an ML model of the study of adsorption in HSE06+D4 (starting from r²SCAN's structures) gives monoclinic Ca$_{2}$MnSnCl$_{8}$(110) surface (space group P2/m, No. 10) an adsorption energy of CO by HSE06+D4 of -0.4 eV.

ML-DFT (r2SCAN) predicts that monoclinic BaCaAu(111) surface (space group P2$_{1}$/c, No. 14) has an adsorption energy of O by r2SCAN of -2.7 eV.

ML-RPBE gives monoclinic V$_{2}$WCr$_{2}$As$_{4}$(111) surface (space group C2/m, No. 12) an adsorption energy of O by RPBE of -0.4 eV.

ML-DFT (r2SCAN) gives the (301) surface of Ni8As (space group I4/mmm) an adsorption energy of O by r2SCAN of 0.0 eV.

an ML model of the study of adsorption in HSE06+D4 (starting from r²SCAN's structures) predicts that orthorhombic SrMg$_{2}$Rh(010) surface (space group Cmcm, No. 63) has an adsorption energy of H by HSE06+D4 of -0.6 eV.

an ML model of the study of adsorption in HSE06+D4 (starting from r²SCAN's structures) predicts that orthorhombic TbMn$_{4}$Fe$_{8}$(112) surface (space group Fmm2, No. 42) has an adsorption energy of Cl by HSE06+D4 of -2.4 eV.

ML-RPBE gives trigonal Sr$_{6}$HgTe$_{5}$(11$\bar{2}$0) surface (space group P$\bar{3}$m1, No. 164) an adsorption energy of H by RPBE of 0.0 eV.

ML-RPBE gives tetragonal Ba$_{3}$CaDy$_{4}$Sb$_{4}$(104) surface (space group P4/nmm, No. 129) an adsorption energy of OOH by RPBE of 1.3 eV.

ML-RPBE predicts that rhombohedral YRh$_{12}$B$_{6}$(02$\bar{2}$1) surface (space group R$\bar{3}$m, No. 166) has an adsorption energy of O by RPBE of -0.6 eV.

ML-BEEF-vdW, on RPBE's structures gives the (011) surface of TaTiSn2Rh15 (space group P-1) an adsorption energy of H by BEEF-vdW of -0.5 eV.

ML-RPBE gives the (210) surface of CoNiGaAs (space group Pmn21) an adsorption energy of O by RPBE of 0.5 eV.

ML-RPBE predicts that orthorhombic Ca$_{6}$Pd$_{5}$(011) surface (space group Immm, No. 71) has an adsorption energy of H by RPBE of -0.4 eV.

ML-RPBE predicts that the (001) surface of MgCrTiS4 (space group Pmma) has an adsorption energy of CO by RPBE of -0.6 eV.

ML-BEEF-vdW, on RPBE's structures predicts that triclinic ScCr$_{2}$Zn(11$\bar{1}$) surface (space group P1, No. 1) has an adsorption energy of O by BEEF-vdW of -2.7 eV.

ML-RPBE predicts that the (112) surface of W3Pb (space group P4/mmm) has an adsorption energy of H by RPBE of -0.6 eV.

ML-RPBE gives the (01-12) surface of FeInO3 (space group R-3) an adsorption energy of H by RPBE of -0.6 eV.